| Compound | Space group | System | Functional | Remark | Result |
|---|---|---|---|---|---|
| GaS | Cm | F on S's site | ML-hybrid DFT (HSE06) | further charges may be stable | transition level above valence band (+1/0) 1.37 eV |
| amorphous Si93Y7 oxynitride with 49% N | - | - | ML-r2SCAN with HSE06's shift | a learned potential made the glass; this method failed a lab check | estimated Tauc gap 4.88 eV |